Rough figures, taken from calculations and perturbed at random

[approximate HSE] aluminum nitride (AlN), pair made of germanium replacing aluminum and sulfur replacing nitrogen (Ge_Al–S_N): E_bind (isolated defects minus complex) for EF at the CBM = 0.86 eV
[approximate HSE] monoclinic hafnium oxide, pair made of indium replacing hafnium and copper in an interstitial position (In_Hf–Cu_i): E_bind (isolated defects minus complex) for In_Hf^- + Cu_i^3+ ⇌ (In_Hf–Cu_i)^2+ = 1.02 eV
[approximate HSE] cubic Sc2O3 (Ia-3), Mg on Sc's site next to Mg on Sc's site: E_bind (isolated defects minus complex) for EF at midgap = -0.57 eV
[approximate HSE] 4H-SiC (P63mc), O on C's site next to P on Si's site: E_bind (isolated defects minus complex) for neutral defects = 1.95 eV
[approximate HSE] monoclinic ZrO2 (P21/c), Nb on Zr's site next to Si on Zr's site: E_bind (isolated defects minus complex) for Nb_Zr^+ + Si_Zr^0 ⇌ (Nb_Zr–Si_Zr)^+ = 0.23 eV
[approximate HSE] ZnSe (F-43m), K migration by the interstitial mechanism, zinc-blende, charge +1: barrier to long-range migration in three dimensions = 0.76 eV
[approximate HSE] wurtzite beryllium oxide (P63mc), pair made of fluorine replacing oxygen and fluorine replacing oxygen (F_O–F_O): E_bind (isolated defects minus complex) for F_O^- + F_O^- ⇌ (F_O–F_O)^2- = 0.32 eV
[approximate HSE] monoclinic gallium oxide, pair made of carbon replacing oxygen and hafnium replacing gallium (C_O–Hf_Ga): E_bind (isolated defects minus complex) for neutral defects = 0.35 eV
[approximate HSE] theta-alumina, pair made of magnesium replacing aluminum and silicon replacing aluminum (Mg_Al–Si_Al): E_bind (isolated defects minus complex) for neutral defects = 6.2 eV
[approximate HSE] wurtzite GaN (P63mc), Be on Ga's site next to Li on Ga's site: E_bind (isolated defects minus complex) for Be_Ga^- + Li_Ga^- ⇌ (Be_Ga–Li_Ga)^2- = -0.17 eV
[approximate HSE] alpha-quartz silica, pair made of nitrogen replacing oxygen and lithium in an interstitial position (N_O–Li_i): E_bind (isolated defects minus complex) for neutral defects = 4.81 eV
[approximate r²SCAN] gallium phosphide (GaP), vacancy-mediated zinc diffusion on the gallium sublattice, 4- charge state (remark: The guest and the vacancy have formal charges of one sign, so they may repel, and be kept together only by the definition): barrier to long-range migration in three dimensions = 2.05 eV
[approximate HSE] zinc oxide (ZnO), pair made of aluminum replacing zinc and nitrogen replacing oxygen (Al_Zn–N_O): E_bind (isolated defects minus complex) for Al_Zn^+ + N_O^- ⇌ (Al_Zn–N_O)^0 = 0.69 eV
[approximate r²SCAN] C (Fd-3m), Pt migration by the interstitial mechanism, diamond-cubic, charge 0: barrier to long-range migration in three dimensions = 5.29 eV
[approximate HSE] A-lanthanum oxide, pair made of silicon replacing lanthanum and an oxygen vacancy (Si_La–V_O) (remark: a level of v_O(-1) may be missing): E_bind (isolated defects minus complex) for Si_La^- + V_O^- ⇌ (Si_La–V_O)^2- = 0.54 eV
[approximate HSE] bixbyite yttrium oxide, pair made of germanium replacing yttrium and nitrogen replacing oxygen (Ge_Y–N_O): (3+/4+) thermodynamic transition level above the valence band edge = 1.1 eV
[approximate r²SCAN] hexagonal boron nitride, diffusion of interstitial oxygen, 2- charge state: migration energy barrier Em parallel to the (0 0 1) plane = 0.46 eV
[approximate HSE] HZO (HfZrO4) (Pc), pair made of strontium replacing hafnium and tantalum replacing hafnium (Sr_Hf–Ta_Hf), alloy with ordered site occupancy: E_bind (isolated defects minus complex) for neutral defects = 3.5 eV
[approximate r²SCAN] iridium (Ir), diffusion of interstitial hydrogen: barrier to long-range migration in three dimensions = 0.02 eV
[approximate HSE] silicon (Si), pair made of substitutional carbon and nitrogen in an interstitial position (C_Si–N_i): E_bind (isolated defects minus complex) for EF at the VBM = 0.89 eV